# Properties predicted by machine learning for known or invented materials (not calculations)

formula & symmetry & case & theory & remark & result \\
\hline
Al6Si3Ge2Se6S & P21 & interstitial Si & ML-r2SCAN with HSE06 band edges & further charges may be stable & (0/+) charge transition level above the VBM 1.02 eV \\
P6$_{3}$/mmc Ti$_{2}$GaN (10$\bar{1}$0) on Pnma SrY$_{2}$O$_{4}$ (001) & - & - & ML-r2SCAN+rVV10 with HSE06 band edges & this method failed a lab check & n-type Schottky barrier 1.19 eV \\
Rb2Tl2V2O7 & P-3m1 & (10-13) surface, from the bulk band edges & ML-r2SCAN & - & E$_{vac}$ − E$_{VBM}$ 5.75 eV \\
amorphous As51Al49 oxynitride with 23% N & - & - & ML-HSE06 & a learned potential made the glass & predicted band gap including tail states 3.75 eV \\
Ca$_{2}$RuO$_{4}$ & I4/mmm, no. 139 & - & ML-r2SCAN & - & orientation-averaged linear expansion coefficient α(300 K) 9.3 ppm/°C \\
InGa3Sb4 & I-43m & O on Sb's site & ML-HSE06 & further charges may be stable & (-/0) charge transition level above the VBM 0.30 eV \\
NiRu$_{2}$Al$_{3}$ & Pmma, no. 51 & - & ML-r2SCAN & - & intraband plasma frequency 4.67 eV \\
ZrPd$_{4}$Zn$_{5}$ & P4/mmm, no. 123 & - & ML-r2SCAN & - & formation energy from the elements -0.53 eV/atom \\
LiCa$_{2}$Co$_{2}$O & P2$_{1}$/m, no. 11 & - & ML-r2SCAN+rVV10 & - & shear modulus 31.7 GPa \\
La$_{6}$YInO$_{12}$ & Cm, no. 8 & - & ML-r2SCAN & - & static dielectric constant 16.4 \\
non-crystalline Si-B-Zr-Al-O (cation ratio Si:B:Zr:Al = 68:17:10:5) & - & - & ML-r2SCAN+rVV10 & a learned potential made the glass & formation energy -2.96 eV/atom \\
PbTiO$_{3}$/K$_{0.5}$Na$_{0.5}$TaO$_{3}$ (substrate: NdGaO$_{3}$(001)) & - & - & an ML model of a dielectric-dependent hybrid+SOC & this method failed a lab check & valence band offset of PbTiO$_{3}$ with respect to K$_{0.5}$Na$_{0.5}$TaO$_{3}$ 1.46 eV \\